Surrogate-model predictions for possibly hypothetical materials (not calculations).

When BePd₂Si [Fm-3m, No. 225] is calculated with ML-r2SCAN meta-GGA, the shear modulus G is 41.6 GPa.